Machine-learning estimates, not calculations

| formula | symmetry | case | theory | result |
|---|---|---|---|---|
| diamond-cubic Ge | Fd-3m | substitutional tellurium on the germanium sublattice beside gallium replacing a germanium atom | ML-estimated HSE06 | binding energy associated with Ga_Ge(-1) + Te_Ge(+2) → Ga_Ge–Te_Ge(+1) 0.83 eV |
| baddeleyite-type HfO2 | - | nearest-neighbor pair of an extra, interstitial Be atom and W at a Hf site | surrogate HSE06 | binding energy of the +3 complex -0.22 eV |
| anatase TiO2 | I41/amd | Mg_Ti substitution paired with a F_i interstitial | ML-predicted HSE06 | binding energy in the neutral charge state 0.95 eV |
| BN | F-43m | Al in place of one B atom next to Cd replacing a B atom | ML-HSE06 | binding energy with pair and constituents neutral 0.04 eV |
| low quartz (SiO2) | - | 1NN complex of one Cd atom in place of a host Si atom with a single Al atom replacing Si | ML-predicted HSE06 | binding energy with pair and constituents neutral 1.25 eV |
| wurtzite GaN | P63mc | interstitial N next to interstitial vanadium (V, which isn't a vacancy) | ML-predicted HSE06 | binding energy E_b (energy released on pairing) for neutral defects 2.58 eV |
| InGaZnO4 | P2/m | W_Ga substitutional defect in the first coordination shell of substitutional As on the Zn site, an ordered alloy | surrogate HSE06 | pair binding energy at total charge +4 -0.75 eV |
| monoclinic ZrO2 | P21/c | 1NN complex of a single O vacancy with one N atom in an interstitial position | ML-HSE06 | fixed-charge binding energy for v_O(+2) + N_i(-1) → v_O–N_i(+1) 2.09 eV |
| C | Fd-3m | Pt on C's site next to interstitial Cr | ML-predicted HSE06 | defect-pair binding energy for Pt_C(-1) + Cr_i(+1) → Pt_C–Cr_i(0) 4.56 eV |
| zinc-blende GaAs | F-43m | S on the As sublattice immediately neighbouring Ti on the Ga sublattice | surrogate HSE06 | pair binding energy at total charge +1 0.19 eV |
| α-Al2O3 | - | Sr_Al-Ta_Al pair | surrogate HSE06 | binding energy (positive if they attract) (between neutral defects) 5.49 eV |
| β-Ga2O3 | - | Y atom occupying a Ga site beside a Mo_Ga substitution | ML-predicted HSE06 | fixed-charge binding energy for Mo_Ga(+1) + Y_Ga(0) → Mo_Ga–Y_Ga(+1) 0.06 eV |
| 4H-SiC | - | Cl at a site normally held by C adjacent to Cl at an interstitial site | estimated HSE06 | binding energy (positive if they attract) (between neutral defects) 2.6 eV |
| diamond cubic Si | - | one C atom in an interstitial position paired with a single O atom replacing Si at nearest-neighbour distance | ML-predicted HSE06 | Fermi-level-dependent binding energy at the conduction band's bottom 2.92 eV |
| sinoite (Si2N2O) | - | Mo_Si-Na_i pair | ML-predicted HSE06 | equilibrium binding energy at the conduction band's bottom 0.32 eV |
| bixbyite In2O3 | Ia-3 | Na_In-F_i pair | ML-estimated HSE06 | binding energy (positive if they attract) (Na_In(+1) + F_i(0) → Na_In–F_i(+1)) 1.16 eV |
| HfZrO4 | Pc | C on O's site next to Se on O's site, an ordered alloy | ML-predicted HSE06 | binding energy of the pair in charge state +2 1.43 eV |
| CaF2 | Fm-3m | Ga on the F sublattice with substitutional Sc on the Ca site as its nearest neighbour | ML-HSE06 | binding energy for all-neutral constituents 4.28 eV |